At the ML-r²SCAN+rVV10 with HSE06 band edges level, a Ni_{Ga} center in CuGaSe4Si (I-4) (at the defect's most favorable μ limit) (remark: further charges may be stable) shows a formation energy for EF in the middle of the band gap of 0.17 eV.
According to an ML model of the study of a defect (r²SCAN+rVV10, against HSE06's band edges), a Zn_{i} center in BiIn3S4 (Cc) (remark: further charges may be stable) has a ΔEf of the defect at midgap under optimal growth conditions for its formation of 0.16 eV.
At the ML-r²SCAN with HSE06 band edges level, Cr on Cu's site in Cu2GaAlS4 (I-42m) (in the growth that favours it most) (remark: further charges may be stable) shows a formation energy for EF in the middle of the band gap of 1.32 eV.
At the ML-r²SCAN+rVV10 with HSE06 band edges level, B vacancy in B26P3 (P-1) (in the growth that favours it most) (remark: further charges may be stable) shows a formation energy for EF in the middle of the band gap of 3.87 eV.
According to an ML model of the study of a defect (r²SCAN, against HSE06's band edges), a Li_{Mg} center in inverse spinel In2MgO4 (P4_122) (remark: further charges may be stable) has a ΔEf of the defect at midgap under optimal growth conditions for its formation of 1.50 eV.
According to ML-r²SCAN+rVV10 with HSE06 band edges, a Hg_{Mg} center in HgMgTe2 (Cm) (at the defect's most favorable μ limit) (remark: further charges may be stable) has a formation energy for EF in the middle of the band gap of -0.01 eV.
At the ML-r²SCAN with HSE06 band edges level, Sb on Ge's site in Ru2Ge3 (Pbcn) (in the growth that favours it most) (remark: further charges may be stable) shows a formation energy for EF in the middle of the band gap of 0.71 eV.
At the ML-r²SCAN with HSE06 band edges level, a V_{O} center in O3Sr2Zn (C2/c) (at the defect's most favorable μ limit) (remark: further charges may be stable) shows a formation energy for EF in the middle of the band gap of 0.98 eV.
According to ML-r²SCAN with HSE06 band edges, a F_{O} center in O2Zr (P2_1/c) (at the defect's most favorable μ limit) (remark: further charges may be stable) has a formation energy for EF in the middle of the band gap of -1.68 eV.
According to ML-r²SCAN+rVV10 with HSE06 band edges, a Zn_{i} center in CdIn4P4Se (R3m) (at the defect's most favorable μ limit) (remark: further charges may be stable) has a formation energy for EF in the middle of the band gap of 1.27 eV.
According to an ML model of the study of a defect (r²SCAN+rVV10, against HSE06's band edges), a P_{Te} center in Bi2GeTe4 (C2/m) (remark: further charges may be stable) has a ΔEf of the defect at midgap under optimal growth conditions for its formation of 0.57 eV.
At the ML-r²SCAN with HSE06 band edges level, a V_{O} center in Bi7O18Ta3 (C222) (at the defect's most favorable μ limit) (remark: further charges may be stable) shows a formation energy for EF in the middle of the band gap of 0.01 eV.